Within ML-r2SCAN+rVV10 with HSE06 band edges, 1L WSe₂ contacted by RhTe₂ (remark: this method failed a lab check) is found to have an n-SBH of 1.26 eV.
Within ML-r2SCAN+rVV10 with HSE06 band edges, tetragonal CsAuCl₃(112) contacted by tetragonal TiGa₃(112) (remark: this method failed a lab check) is found to have an n-SBH of 0.01 eV.
Within ML-r²SCAN, Tc₆Al₂P (space group P2₁2₁2₁) is found to have a bulk modulus K of 254 GPa.
Within ML-r²SCAN, the Sr₂Cu₆P₃(213̄0) surface (space group P6̄2m) is found to have a surface energy σ of 0.96 J m-2.
Within ML-HSE06, amorphous Se-As-Ge (19 at.% As and 15 at.% Ge, balance Se) (remark: a learned potential made the glass) is found to have an estimated gap without tail states of 2.35 eV.
a Ni₄B₃ contact to diamond(110) was studied in ML-r²SCAN, where its interfacial energy σ equals 3.99 J m-2.
Y₆GaSe₅ (space group C2/m) was studied in ML-r2SCAN+rVV10, from the Fermi surface, where its average plasma frequency equals 4.22 eV.
Within ML-r²SCAN, Sr₃Mg₅Zn₆ (space group Immm) is found to have an elastic shear modulus of 19.1 GPa.